ML-r2SCAN+rVV10 predicts that glassy W₀.₆₉Al₀.₁₆Ge₀.₁₅O₂.₆₁ (remark: a learned potential made the glass) has a Young's modulus of elasticity of 39.5 GPa.
ML-r2SCAN with HSE06 band edges gives O_As in ordered MgSn₀.₅Ge₀.₅As₂ (space group I4̄) (remark: further charges may be stable) a (0/-) charge transition level above the VBM of 0.75 eV.
ML-DFT (r2SCAN) predicts that Ni3AgInAu (space group P-6m2) has an intrinsic resistivity at 300 K of 8.8 micro-ohm cm.
ML-r2SCAN+rVV10 predicts that Ca₄Ba₂Si₃Te₁₂ (space group Fddd) (remark: without LO-TO splitting) has a highest optical phonon frequency at Γ of 381 cm⁻¹.
ML-DFT (r2SCAN) gives intermetallic Ca₃Cu₃Al₈ (space group C2/m) a Drude plasma energy ħΩ_p of 4.03 eV.
ML-DFT (r2SCAN) gives Hf3ZrCN3 (space group Pm-3m) an estimated band-gap energy of 0.00 eV.
ML-DFT (r2SCAN) gives the (001) surface of magnesium vanadium oxide MgV₄O₁₁ (space group Cmcm) an ionization potential (IP) of 8.15 eV.
ML-hybrid DFT (HSE06) predicts that the (101) surface of manganese ruthenium oxide MnRu₂O₄ (space group P4₂/mbc) (from the bulk band edges) has an ionization potential (IP) of 4.95 eV.
ML-hybrid DFT (HSE06) gives Au_Na in sodium tetrafluoroaurate (space group I4/mcm) (remark: further charges may be stable) a (+/0) charge transition level above the VBM of 1.70 eV.
ML-r2SCAN with HSE06's shift gives glassy Te₀.₄₇S₀.₄₂Ge₀.₁₁ (remark: a learned potential made the glass; this method failed a lab check) an estimated Tauc-plot optical bandgap of 0.81 eV.
an ML model of a dielectric-dependent hybrid + spin-orbit coupling gives the LaScO₃/NaSbO₃ interface (substrate: Ca₀.₅Pb₀.₅HfO₃(001)) (remark: this method failed a lab check) a valence band discontinuity ΔEv (positive if higher in the first layer) of 0.48 eV.
ML-r2SCAN+rVV10 predicts that the (110) surface of Ba4Gd2Cd3S10 (space group Cmc21) has a γ_surf of 0.74 J m-2.
ML-r2SCAN with HSE06's shift gives glassy Si₀.₆₃P₀.₃B₀.₀₇O₂.₁₂ (remark: a learned potential made the glass; this method failed a lab check) an estimated Tauc-plot optical bandgap of 7.77 eV.
ML-r2SCAN+rVV10 predicts that glassy silicon strontium oxynitride (Sr/(Si+Sr) = 0.09, N/(N+O) = 0.1) (remark: a learned potential made the glass) has a Young's modulus of elasticity of 78 GPa.
ML-r2SCAN+U predicts that LiV3O3F7 (space group P1) has an electron band mass of 7.1 m_0.
ML-HSE06 with spin-orbit coupling where it matters, averaged at 300 K, over all directions gives anti-bixbyite magnesium nitride an average hole effective mass (HSE06) of 4.1 m_0.
ML-DFT (r2SCAN) gives Al4Ge3O12 (space group P21) a heat of formation of -2.57 eV/atom.
ML-DFT (r2SCAN) gives Ta in dilute solid solution in hafnium (space group P6/mmm) a solution energy relative to the elemental solute of 0.69 eV.
ML-DFT (r2SCAN) gives intermetallic Ti₂CoAl₃ (space group P4̄m2) a Drude plasma energy ħΩ_p of 2.32 eV.
ML-RPBE gives the (010) surface of CuIr2W3 (space group Pnma) an OH adsorption energy (RPBE) of -0.55 eV.
ML-DFT (r2SCAN) predicts that intermetallic Y₃Ni₁₂In (space group P4̄m2) has a compression modulus of 147 GPa.
ML-r2SCAN+rVV10 predicts that glassy Nb₀.₈₄H₀.₁₆ (ρ = 1.947 g/cm³) (remark: a learned potential made the glass) has a Young's modulus of elasticity of 109 GPa.
ML-r2SCAN+rVV10 gives the silver indium zirconium telluride AgInZrTe₃ (space group P2₁/m) a rigidity modulus of 16.4 GPa.
ML-r2SCAN+rVV10 predicts that NbSe₂ (0001) grown on Ru (101̄0), lattice match 2 (remark: this method failed a lab check) has an ideal work of separation of 2.16 J m-2.